* amorphous Si₀.₇₈Hf₀.₁₃K₀.₀₉O₁.₈₆: ML-r2SCAN+rVV10 (remark: a learned potential made the glass) density 3.0 g/cm^3
* amorphous Si₀.₆₆Mg₀.₃₄O₁.₆₆: ML-r2SCAN+rVV10 (remark: a learned potential made the glass) density 2.6 g/cm^3
* amorphous Zn50Sn35Ir15 oxide: ML-r2SCAN+rVV10 (remark: a learned potential made the glass) density 6.6 g/cm^3
* amorphous Ge51Bi28Zr21 oxide: ML-r2SCAN+rVV10 (remark: a learned potential made the glass) density 5.7 g/cm^3
* amorphous Si32Ga12S56: ML-r2SCAN+rVV10 (remark: a learned potential made the glass) density 2.4 g/cm^3
* amorphous Si65P28N7 oxynitride with 14% N: ML-r2SCAN+rVV10 (remark: a learned potential made the glass) density 2.5 g/cm^3
* amorphous Ti63Fe18B19: ML-DFT (r2SCAN) (remark: a learned potential made the glass) density 5.1 g/cm^3
* amorphous Al63Mo23Mg14 oxide: ML-r2SCAN+rVV10 (remark: a learned potential made the glass) density 4.0 g/cm^3
* amorphous Zr87Co7Sc6 oxide: ML-r2SCAN+rVV10 (remark: a learned potential made the glass) density 5.5 g/cm^3
* amorphous S₀.₇₂Se₀.₂₃In₀.₀₅: ML-r2SCAN+rVV10 (remark: a learned potential made the glass) density 2.8 g/cm^3
* amorphous Y55S30Te15: ML-r2SCAN+rVV10 (remark: a learned potential made the glass) density 5.0 g/cm^3
* amorphous Ge96Si4 oxide: ML-r2SCAN+rVV10 (remark: a learned potential made the glass) density 3.5 g/cm^3
* amorphous Ge42Si36Co22 oxide: ML-r2SCAN+rVV10 (remark: a learned potential made the glass) density 3.3 g/cm^3
* amorphous Hf53P38Ni9 oxide: ML-r2SCAN+rVV10 (remark: a learned potential made the glass) density 6.0 g/cm^3
* amorphous Te₀.₆₆Se₀.₂₄Ge₀.₁: ML-r2SCAN+rVV10 (remark: a learned potential made the glass) density 5.3 g/cm^3
* amorphous Ir44Ta30Si26 oxide: ML-r2SCAN+rVV10 (remark: a learned potential made the glass) density 6.4 g/cm^3
* amorphous Ti84Sc16 oxide: ML-r2SCAN+rVV10 (remark: a learned potential made the glass) density 3.9 g/cm^3
* amorphous Fe₀.₄₇Co₀.₂₈B₀.₂₅: ML-DFT (r2SCAN) (remark: a learned potential made the glass) density 7.6 g/cm^3
* amorphous Ta59Te20Hf12Bi9 oxide: ML-r2SCAN+rVV10 (remark: a learned potential made the glass) density 7.4 g/cm^3
* amorphous B38Si37La25 oxynitride with 42% N: ML-r2SCAN+rVV10 (remark: a learned potential made the glass) density 3.8 g/cm^3
* amorphous Ta₀.₆₅Bi₀.₃₅O₂.₁₅: ML-r2SCAN+rVV10 (remark: a learned potential made the glass) density 8.1 g/cm^3
* amorphous Hf₀.₆₆Si₀.₂₃Zr₀.₁₁O₂: ML-r2SCAN+rVV10 (remark: a learned potential made the glass) density 7.4 g/cm^3
* amorphous Ti₀.₇₄Nb₀.₁₇Zn₀.₀₉O₂: ML-r2SCAN+rVV10 (remark: a learned potential made the glass) density 4.2 g/cm^3
* amorphous Si51Bi32Nb10Zr7 oxide: ML-r2SCAN+rVV10 (remark: a learned potential made the glass) density 4.9 g/cm^3
* amorphous Hf12Te88: ML-r2SCAN+rVV10 (remark: a learned potential made the glass) density 6.0 g/cm^3
* amorphous Se₀.₆₇Sb₀.₂₉Ge₀.₀₄: ML-r2SCAN+rVV10 (remark: a learned potential made the glass) density 5.0 g/cm^3
* amorphous Co93Ti7 oxide: ML-r2SCAN+rVV10 (remark: a learned potential made the glass) density 5.5 g/cm^3
* amorphous Mg₀.₇Zn₀.₂₆Sn₀.₀₄O₁.₀₄: ML-r2SCAN+rVV10 (remark: a learned potential made the glass) density 3.9 g/cm^3
* amorphous Hf52Al48 oxynitride with 44% N: ML-r2SCAN+rVV10 (remark: a learned potential made the glass) density 7.2 g/cm^3
* amorphous Si₀.₆La₀.₂₈Ti₀.₁₂O₁.₈₆: ML-r2SCAN+rVV10 (remark: a learned potential made the glass) density 3.8 g/cm^3
* amorphous Si₀.₆₇Hf₀.₁₉W₀.₁₄O₂.₁₄: ML-r2SCAN+rVV10 (remark: a learned potential made the glass) density 3.9 g/cm^3
* amorphous Zr₀.₅₉Hf₀.₂₁Ga₀.₂O₁.₉: ML-r2SCAN+rVV10 (remark: a learned potential made the glass) density 6.3 g/cm^3